The numbers that follow are not calculations or measurements: all are machine-learned estimates of what the specified method would give. Some random noise has been added.

Within the estimated r2SCAN approximation, the segregation energy (final minus initial energy as the dopant leaves the semiconductor interior for the best interface site) for Ti at an interstitial site at the plane of contact between Sr and Si(001) (remark: an idealized interface) takes the value -1.2 eV.
The entry for Si substituting for O as a nearest neighbour of a single Pt atom replacing La in La2O3 records the estimated HSE06 binding energy (neutral pair relative to its separate neutral parts, positive if bound) as 4.1 eV.
Q: What is the estimated r2SCAN+rVV10 separation energy per unit area (after relaxation, impurity kept on the side that minimizes the energy) for the Pt(111)/TiSi-ended Ti5Si3(0001) (Mn5Si3 structure) junction incorporating a sheet density of 4.2e14 B atoms per cm² (remark: this method has passed no lab check, and failed one on pairs that react)? A: 4.0 J/m².
With exchange and correlation described by estimated HSE06, the total binding energy (neutral cluster relative to all its separate neutral parts, positive if bound) for a dopant-vacancy complex of composition TeSn2V in Si (Fd-3m) is about 4.6 eV.
Note on a substitutional Sn atom at an interface site in the Ti2Cu3/Ge(001) stack (remark: an idealized interface): bulk-to-interface segregation energy with estimated r2SCAN is 0.0 eV.
What does estimated r2SCAN give for the best-site segregation energy (interface minus semiconductor interior) of Ru2Si on SiGe(110) with Au at an interstitial site at the interface (remark: an idealized interface)? -2.3 eV.
For Sc on Si(001) with one Cr atom in an interstitial position at the interface (remark: an idealized interface), we find the estimated r2SCAN segregation energy (final minus initial energy as the dopant leaves the semiconductor interior for the best interface site) to be -2.4 eV.
Note on amorphous Ho2Si2O7 on Si(001) with an interstitial Ru atom at the interface (remark: an idealized interface; a learned potential made the glass): solute segregation energy (energy with the dopant at its preferred interface site less that with it in the semiconductor) with estimated r2SCAN is about -0.3 eV.
